Crystal  Symmetry  Functional  Interband ε2 (5 eV)
AlCr₄S₈  F-43m  ML-r2SCAN  7.77
SbScTi₄  P6/mmm  ML-r2SCAN  8.06
IrPd₂  Cmcm  ML-r2SCAN  4.51
Pd₂Si₃  P6₃/mmc  ML-r2SCAN  8.29
Nb₂Ta₄W₅  P4/mmm  ML-r2SCAN  20.9
Ag₂LaMg₄  R3  ML-r2SCAN  3.16
MgRhSr  P2₁/c  ML-r2SCAN  2.94
CaCuZnMnSe4  R3m  ML-r2SCAN  6.95
AlHgLa₂  Fm-3m  ML-r2SCAN  5.71
CaGeZr  P-62m  ML-r2SCAN  7.71
Ge₄La₃Zn₄  Immm  ML-r2SCAN  9.0
Ag₄Ca₃GeSr₂  P-4m2  ML-r2SCAN  3.51
Al₃HgPd₄  R3  ML-r2SCAN  5.90
B₂IrPd₃  C2/m  ML-r2SCAN  8.24
Ga₂NbPt  F-43m  ML-r2SCAN  11.6
Al₂MnTa₅  P2/c  ML-r2SCAN  11.2
Ag₂Ca₆Ni  P2₁/c  ML-r2SCAN  2.44
AuNbS₂  P-6m2  ML-r2SCAN  11.4
Hf₂Pt₃Sb  P4mm  ML-r2SCAN  13.8
BBa₂Pd₆Si  R-3m  ML-r2SCAN  5.40
Ca₆GeSn  I4/mmm  ML-r2SCAN  4.12
PdIn5  Pmma  ML-r2SCAN  3.09
Ag₇Co₇Ga₈Mg₆  R3c  ML-r2SCAN  6.42
YSrGa2  I41md  ML-r2SCAN  6.63
CrNi₄ReV₁₀  Pmmm  ML-r2SCAN  9.9
Ca2Ti4Zn3  Cmce  ML-r2SCAN  4.83
Y₃Zn₉Zr₂  Immm  ML-r2SCAN  9.5
STe₃Ti₂  C2/m  ML-r2SCAN+rVV10  7.09
AgCoP₂Sr  I-4m2  ML-r2SCAN  7.69
AgScSn  P-62m  ML-r2SCAN  7.51
Au₂In₈Pd₃  Cmmm  ML-r2SCAN  4.55
Be₂CoFe  P4/mmm  ML-r2SCAN  6.86